We used a machine-learned model to estimate what the named method would give for every value below; these are not calculations or measurements. Some random noise has been added.

Using estimated r2SCAN+rVV10, we find that the impurity-modified work of separation for BaO-terminated BaSnO3 (001) covered first with sulfur impurities at 1.3e15 cm⁻² and then with Ir (111) (remark: this method failed a lab check: a work of adhesion's change between two substrates) is about 0.70 J/m2.
The entry for a layer of CuZn (110) on a substrate of Ni2B (101) with 0.44 ML of sulfur sandwiched between them (remark: not checked against measurements) records the estimated DFT-r2SCAN interfacial work of separation (both surfaces relaxed, impurity retained by the one that binds it more strongly) as 1.2 J/m2.
The value we adopt for the estimated DFT-r2SCAN interfacial dopant segregation energy of an interface between AlN0.14O1.29 and Si (001) containing one nitrogen atom in place of a host Si atom (remark: an idealized interface; a learned potential made the glass) is -1.7 eV.
For the relaxed adhesion energy (work per area to split the interface, minimized over which surface keeps the impurity) for the Ga (010)-on-rutile-type TiO2 (110) interface carrying carbon at an areal density of 7.8 nm^-2 (remark: this method failed a lab check: a work of adhesion's change between two substrates), the estimated r2SCAN+rVV10 value is about 0.71 J/m2.
We consider the Sb (0001)/S-terminated Ti2SC (0001) interface with 2.8e14 atoms/cm² of boron (remark: this method has passed no lab check, and failed one on pairs that react), for which the estimated r2SCAN+rVV10 relaxed work of separation is 0.42 J/m2.
For Au (111) on SnO2 (110) with 3.5e14 nitrogen atoms per square centimetre trapped beneath the film (remark: not checked against measurements), the relaxed adhesion energy (work per area to split the interface, minimized over which surface keeps the impurity) at the estimated DFT-r2SCAN level of theory is 0.17 J/m2.
For the Sb (0001)/Nb-terminated NbB2 (0001) boundary decorated with nitrogen at a dose of 9.2e14 cm^-2 (remark: this method has passed no lab check, and failed one on pairs that react), the relaxed work of separation (impurity left on the energetically preferred surface) expected from estimated r2SCAN+rVV10 is about 0.7 J/m2.
For antimony on a host lattice site placed at the Ta-on-Ge (111) interface (remark: an idealized interface), the solute segregation energy (energy with the dopant at its preferred interface site less that with it in the semiconductor) at the estimated DFT-r2SCAN level of theory is -1.0 eV.
In estimated DFT-HSE06, the association energy (neutral defects, positive means attraction) associated with the Ge_Si–Zn_Si complex in silicon is 0.4 eV.
In this work, the binding energy (positive if they attract) (between neutral defects) for P-site N paired with P-site F (N_P–F_P) in ZB InP at the estimated DFT-HSE06 level is 0.7 eV.
For the work of separation of In (101)/CeO2 (111) with 5.6 atoms/nm² of phosphorus between film and substrate (remark: this method failed a lab check: a work of adhesion's change between two substrates), estimated r2SCAN+rVV10 yields 1.0 J/m2.
This section concerns the molybdenum interstitial at the interface of Ge (110) with an overlayer of Rh (remark: an idealized interface), whose segregation energy (best interface site versus semiconductor bulk, negative values favour pile-up) in estimated DFT-r2SCAN is -1.9 eV.
Next is an interstitial zirconium atom at the interface between La and Si (111) (remark: an idealized interface), where estimated DFT-r2SCAN puts the segregation energy per dopant atom at about -2.48 eV.
At the estimated DFT-r2SCAN level, the energy of segregation (dopant at the optimal interface site minus dopant in the semiconductor) for an interstitial chromium atom at the interface that Si (111) forms with Pt (remark: an idealized interface) is -2.2 eV.
The neutral-pair binding energy that estimated DFT-HSE06 assigns to an extra vanadium atom on the monolayer trapped at a vacancy on the Se sublattice in 1L WSe2 is 2.6 eV.
Density functional theory with estimated DFT-r2SCAN puts the segregation energy (best interface site versus semiconductor bulk, negative values favour pile-up) for an interface between Hf and Si (001) containing scandium at an interstitial site (remark: an idealized interface) at -2.28 eV.
Property: best-site segregation energy; system: a single molybdenum interstitial at the interface between Yb3Ge5 (AlB2 type with ordered vacancies) and Ge (001) (remark: an idealized interface); estimated DFT-r2SCAN value: -2.51 eV.
[estimated DFT-HSE06] The binding energy (positive if they attract) (between neutral defects) for the Cl(O)–Sr(Ge) center in α-quartz GeO2 (P3_121, no. 152) is 5.6 eV.
